Surrogate-model predictions

crystal	space group	case	functional	migration barrier [eV]
WS2	P63/mmc	Sn migration by the interstitial mechanism, bulk 2H, charge 0	estimated DFT-HSE06	1.12
Al2O3	C2/m, No. 12	interstitial cobalt (Co(i)) diffusion, θ-phase, q = +1	estimated DFT-r2SCAN	0.3
HfSiO4	I4_1/amd, No. 141	vacancy-mediated carbon diffusion on the oxygen sublattice, zircon-type, q = +2	surrogate DFT-r2SCAN	2.1
GaN	P6_3mc, No. 186	interstitial nickel (Ni(i)) diffusion, wurtzite, q = +3	estimated DFT-HSE06	1.45
WSe2	P6_3/mmc, No. 194	interstitial chromium (Cr(i)) diffusion, bulk 2H, q = +2	ML-DFT-HSE06	0.94
MgO	Fm-3m, No. 225	vacancy-mediated titanium diffusion on the magnesium sublattice, rock-salt, q = -2	surrogate DFT-r2SCAN	2.54
Si3N4	P6_3/m, No. 176	interstitial vanadium diffusion, β-phase, q = +1	ML-predicted DFT-r2SCAN	0.63
ZnO	P6_3mc, No. 186	vacancy-mediated selenium diffusion on the oxygen sublattice, wurtzite, q = +2	surrogate DFT-r2SCAN	1.74
LiTaO3	R3c, No. 161	vacancy-mediated sulfur diffusion on the oxygen sublattice, rhombohedral, q = +2	ML-estimated DFT-r2SCAN	2.03
InP	F-43m, No. 216	interstitial carbon (C(i)) diffusion, zinc-blende, q = +4	estimated DFT-HSE06	1.88
CdTe	F-43m	Sn migration by the interstitial mechanism, zinc-blende, charge 0	ML-DFT-r2SCAN	0.63
ZnS	F-43m, No. 216	interstitial vanadium diffusion, zinc-blende, q = 0	ML-DFT-r2SCAN	0.99